These calculated values have been blurred a little, so none is exact

We ran approximate HSE06 on the Al_Ge-N_O pair in rutile GeO2 (remark: Al_Ge–N_O(+4) may not be converged; Al_Ge–N_O(+3) has rearranged away from the named sites) and found that its +4/+3 ionization level above the VBM is 0.86 eV.
When a complex of an aluminum atom occupying a silicon site and a nickel interstitial in c-Si is calculated with approximate HSE06, the 0/-1 thermodynamic level (from VBM) is 0.77 eV.
We ran approximate HSE06 on the Ca_Al-V_Al complex in α-Al2O3 (remark: Ca_Al–v_Al(0) can rearrange into a lower defect; Ca_Al–v_Al can rearrange into a lower defect; v_Al can rearrange into a lower defect) and found that its binding energy for all-neutral constituents is 1.44 eV.
We ran approximate HSE06 on C on N's site next to interstitial H in β-Si3N4 and found that its binding energy of the 0 complex is 2.15 eV.
When one Ta atom in place of a host Zr atom directly beside the Al-on-Zr substitution in monoclinic ZrO2 in P21/c is calculated with approximate HSE06 (remark: the host may rearrange around Al_Zr–Ta_Zr(+2); the host may rearrange around Al_Zr(+1)), the binding energy when E_F lies at the host's own trapped hole's level is -0.53 eV.
When Ti replacing a Hf atom paired with a H atom at an interstitial site in HfSiO4 in I41/amd is calculated with approximate HSE06, the transition level above valence band (0/-2) is 5.42 eV.
When a nearest-neighbor pair of Li at a Ga site and a Ca_Ga substitution in β-Ga2O3 is calculated with approximate HSE06, the reaction energy gain for Ca_Ga(-1) + Li_Ga(+1) → Ca_Ga–Li_Ga(0) is 1.56 eV.
We ran approximate HSE06 on a complex of a vacant Ge site and Si occupying one Ge site at nearest-neighbour separation in germanium and found that its transition level above valence band (0/-1) is 0.08 eV.
We ran approximate r2SCAN on the +3 state of N-site F with an adjacent N vacancy in cubic BN (remark: The guest and the vacancy have formal charges of one sign, so they may repel, and be kept together only by the definition) and found that its activation energy for migration (in all three dimensions) is 5.74 eV.
We ran approximate HSE06 on the nearest-neighbour pair of one F atom in place of a host O atom and substitutional N on the O site in anatase TiO2 and found that its charge-neutral pair binding energy is 1.94 eV.
We ran approximate HSE06 on interstitial Zn diffusion in MgO in Fm-3m (rock-salt, charge +2) and found that its migration barrier (in all three dimensions) is 0.64 eV.
When interstitial Si diffusion in HfO2 in P21/c (monoclinic, charge +4) is calculated with approximate r2SCAN, the migration energy (within the (1 0 0) plane) is 2.33 eV.
When a single Sn atom replacing Ga with an extra F atom between lattice sites as its nearest neighbour in InGaZnO4 in P2/m (an ordered alloy) is calculated with approximate HSE06 (remark: F_i can rearrange into a lower defect), the binding energy for Sn_Ga(+1) + F_i(0) → Sn_Ga–F_i(+1) is 0.74 eV.
When a missing zinc atom beside aluminum replacing a zinc atom in zinc-blende ZnSe is calculated with approximate HSE06, the complex binding energy for total charge -1 is 0.74 eV.
When the first-neighbour pair formed by substitutional Ti on the Hf site and substitutional Mg on the Hf site in HfZrO4 in Pc (an ordered alloy) is calculated with approximate HSE06, the complex binding energy with E_F at the conduction band's bottom is -0.38 eV.
When Al on Si's site next to interstitial H in zircon-type ZrSiO4 is calculated with approximate HSE06, the position of the +1/0 level above the VBM is 0.37 eV.
When F substituting for C paired with Sc in place of one Si atom in 4H-SiC is calculated with approximate HSE06, the binding energy for E_F pinned at mid-gap is 1.76 eV.
We ran approximate r2SCAN on F interstitial in Nb (bcc) and found that its migration barrier (in all three dimensions) is 0.44 eV.
We ran approximate HSE06 on an extra, interstitial hydrogen atom beside carbon in place of one oxygen atom in α-quartz SiO2 in P3221 and found that its ε(+1/0) above the valence band maximum is 1.56 eV.
When interstitial F adjacent to Zn occupying one In site in bixbyite In2O3 in Ia-3 is calculated with approximate HSE06 (remark: Zn_In–F_i(0) can rearrange into a lower defect; the host may rearrange around Zn_In–F_i(0); Zn_In–F_i can rearrange into a lower defect), the E(0/-1) − E_VBM is 1.63 eV.
We ran approximate r2SCAN on vacancy-assisted Mg on Ga sites (with V_Ga) in charge state -4 in GaAs in F-43m (zinc-blende) (remark: The guest and the vacancy have formal charges of one sign, so they may repel, and be kept together only by the definition; In r2SCAN a form with the empty site further from the guest, or the host further rearranged, lies up to 0.2 eV below the lowest compact form; The r2SCAN search in 216 sites also met a path whose top is at only about 1.8 eV) and found that its migration barrier (in all three dimensions) is 1.68 eV.
When interstitial Ru atoms [+2] in AlN in P63mc (wurtzite) is calculated with approximate HSE06, the diffusion barrier (within the (0 0 1) plane) is 3.38 eV.
We ran approximate r2SCAN on Co on interstitial sites, q = +1 in bixbyite Sc2O3 (unpaired electrons: 2) and found that its diffusion barrier (in all three dimensions) is 1.71 eV.
When Sn_Al with a neighbouring V_Al [-2] in AlAs (zinc-blende) is calculated with approximate r2SCAN, the long-range migration barrier (in all three dimensions) is 2.3 eV.